Machine-learning estimates, not calculations

compound, space group, system, functional, remark, result
diamond-cubic Ge, Fd-3m, Si substituting for Ge next to an extra Cl atom between lattice sites, estimated HSE06, shallow levels aren't counted, E(+1/0) − E_VBM 0.7 eV
zinc-blende GaP, F-43m, first-neighbour pair formed by Li at a site normally held by Ga and Si on the P sublattice, ML-estimated HSE06, shallow levels aren't counted, thermodynamic 0/-1 level above the valence band 0.29 eV
bixbyite In2O3, Ia-3, Ca_In-V_In pair, surrogate HSE06, -, binding energy (positive if they attract) (Ca_In(-1) + v_In(+1) → Ca_In–v_In(0)) 1.2 eV
β-Ga2O3, -, Zn_Ga substitutional defect immediately neighbouring Nb occupying one Ga site, ML-predicted HSE06, shallow levels aren't counted, transition level above valence band (0/-1) 4.06 eV
bixbyite Y2O3, -, Ga on Y's site next to Zr on Y's site, ML-estimated HSE06, shallow levels aren't counted, +2/+1 thermodynamic level (from VBM) 0.47 eV
BN, P63/mmc, "interstitial Co diffusion, hexagonal, charge 0", estimated r2SCAN, -, migration energy 0.16 eV
SiC, F-43m, "-1 state of N_C + V_C complex, 3C", surrogate r2SCAN, -, migration barrier 3.77 eV
silicon, -, Pd on Si's site next to interstitial N, surrogate HSE06, -, binding energy (positive if they attract) (Pd_Si(0) + N_i(+1) → Pd_Si–N_i(+1)) 1.28 eV
cubic Sc2O3, Ia-3, interstitial Fe atom immediately neighbouring Zr at a site normally held by Sc, ML-estimated HSE06, -, binding energy for E_F pinned at mid-gap -0.21 eV
"In0.5Ga0.5As, with In and Ga in alternate (001) planes (the real alloy is mostly random)", -, nearest-neighbor pair of O at an As site and F substituting for As, ML-estimated HSE06, -, binding energy (positive if they attract) (between neutral defects) 0.69 eV
α-Al2O3, -, single Hf atom replacing Al adjacent to Be on the Al sublattice, ML-HSE06, -, complex binding energy for total charge +2 0.04 eV
baddeleyite-type HfO2, -, Ta_Hf-W_Hf pair, ML-HSE06, shallow levels aren't counted, +2/+1 level relative to the VBM 3.28 eV
hexagonal La2O3, P-3m1, single Ga atom replacing O next to the Si-on-La substitution, ML-HSE06, -, complex binding energy for total charge -1 1.98 eV
WS2, P63/mmc, "F migration by the interstitial mechanism, bulk 2H, charge +1", estimated r2SCAN, -, energy barrier for diffusion (excluding formation) 1.35 eV
Si3N4, P63/m, "vacancy-mediated carbon diffusion, β-phase, on N's site, paired with a vacancy of N, charge +2", estimated HSE06, -, hopping barrier for long-range diffusion 4.18 eV
CaF2, Fm-3m, "interstitial Cr diffusion, fluorite-type, charge +1", surrogate r2SCAN, -, migration enthalpy 1.72 eV
zinc-blende GaAs, -, "nearest-neighbor pair of an extra, interstitial iron atom and tin on the gallium site", ML-predicted HSE06, -, binding energy for Sn_Ga(+1) + Fe_i(+1) → Sn_Ga–Fe_i(+2) -0.38 eV
zinc-blende ZnTe, -, Fe on Zn's site next to interstitial Be, estimated HSE06, shallow levels aren't counted, +2/0 transition level relative to the CBM (downward) 0.88 eV
wurtzite GaN, -, vacancy of Ga next to interstitial C, surrogate HSE06, shallow levels aren't counted, CBM-referenced depth of ε(+1/0) 1.77 eV
tetragonal SrTiO3, -, Be atom occupying a Sr site paired with a H interstitial, ML-predicted HSE06, shallow levels aren't counted, E(+1/0) − E_VBM 3.37 eV
InGaZnO4, P2/m, "1NN complex of the P-on-In substitution with Zr at a site normally held by Ga, an ordered alloy", ML-predicted HSE06, -, stabilization energy of the pair in P_In(+2) + Zr_Ga(+1) → P_In–Zr_Ga(+3) -0.24 eV
monoclinic ZrO2, P21/c, nearest-neighbour pair of one N atom in place of a host O atom and In substituting for Zr, surrogate HSE06, shallow levels aren't counted, ε(+4/+3) referenced to the valence band edge 1.01 eV
BAs, F-43m, "migration of interstitial hydrogen, zinc-blende, charge -1", ML-predicted HSE06, -, long-range migration barrier 1.11 eV
wurtzite AlN, -, P atom occupying an Al site paired with a missing Al atom, ML-estimated HSE06, -, stabilization energy of the pair in P_Al(+2) + v_Al(-3) → P_Al–v_Al(-1) 3.47 eV
LaAlO3, -, "Mn on interstitial sites in the +2 charge state, rhombohedral", surrogate HSE06, -, activation energy for migration 1.42 eV
ceria (CeO2), Fm-3m, B on Ce's site next to a vacancy of O, ML-estimated HSE06, shallow levels aren't counted, transition level above valence band (+2/+1) 0.83 eV
B3 AlAs, -, first-neighbour pair formed by a single Ni interstitial and substitutional P on the As site, estimated HSE06, -, binding energy for E_F pinned at mid-gap 0.18 eV
SnO2, P42/mnm, "interstitially diffusing I [+1], rutile", ML-HSE06, -, migration barrier 0.66 eV
α-quartz SiO2, -, Fe replacing a Si atom paired with N at an O site, ML-estimated HSE06, -, binding energy (positive if they attract) (Fe_Si(0) + N_O(0) → Fe_Si–N_O(0)) 1.44 eV
YOF, -, "mobile interstitial Si in charge state +2, rhombohedral", surrogate r2SCAN, -, rate-limiting migration barrier 1.53 eV
zinc-blende Si0.5Ge0.5, -, "complex of the oxygen interstitial and vanadium at the silicon position, alloy with ordered site occupancy", surrogate DFT-HSE06, -, pairing energy (> 0 is attractive) for vanadium_{Si}[+1] + O_{i}[0] -> (vanadium_{Si}–O_{i})[+1] 0.49 eV
MoS2, -, "interstitial H in charge state +1, bulk 2H", surrogate r2SCAN, -, migration barrier 0.55 eV